Formula  Method  Remark  Effective work function [eV]
crystalline TiLa on amorphous ZrO2 with 2 O/nm² between them  ML-r²SCAN  a learned potential made the glass; this method failed a lab check  3.44
a-HfO2 covered by Ni3Bi, interfacial oxygen 2 nm⁻²  ML-r²SCAN  a learned potential made the glass; this method failed a lab check  4.56